Estimates for ideal, clean interfaces

At the estimated r²SCAN+rVV10 level, Cu(001) in contact with MoSi-terminated A15-type Mo3Si(001) (remark: this method has passed no lab check, and failed one on pairs that react) shows a work of separation of 3.4 J m-2.

At the estimated r²SCAN+rVV10 level, a film of hexagonal NbN(10-10) on trigonal NiTe2(0001) shows a work of separation of 0.49 J m-2.

At the estimated r²SCAN+rVV10 level, a film of tetragonal MoO2(100) on cubic TbHg(110) shows a work of separation of 2.66 J m-2.

At the estimated r²SCAN+rVV10 level, a film of full-Heusler Co2FeSi(111) on A-Nd2O3(0001) (remark: this method failed a lab check: work of separation) shows a work of separation of 2.43 J m-2.

At the estimated r²SCAN+rVV10 level, CuPd(110) on TiSi(110) (FeB structure) (remark: this method has passed no lab check, and failed one on pairs that react) shows a work of separation of 3.38 J m-2.

At the estimated r²SCAN+rVV10 level, Cmc21 Bi2SiO5(100) on F-43m SiGe(110) shows a work of separation of 2.08 J m-2.

According to estimated r²SCAN+rVV10, Fm-3m RbF(100) on F-43m ZnSe(100) has a work of separation of 0.58 J m-2.

According to estimated r²SCAN+rVV10, a film of D03 Fe3Si(111) on cubic LaH2(111) has a work of separation of 2.58 J m-2.

According to estimated r²SCAN+rVV10, a film of orthorhombic SrSi6N8(010) on rhombohedral RbDyS2(0001) has a work of separation of 0.27 J m-2.

At the estimated r²SCAN+rVV10 level, a film of monoclinic BiVO4(010) on M-LiTa3O8(110) shows a work of separation of 0.55 J m-2.

According to estimated r²SCAN+rVV10, a film of cubic TaC(100) on cubic CdTe(111)B (remark: this method failed a lab check: work of separation) has a work of separation of 0.71 J m-2.

At the estimated r²SCAN+rVV10 level, a film of orthorhombic TiGe2(111) on rhombohedral Pd20Te7(11-20) shows a work of separation of 2.45 J m-2.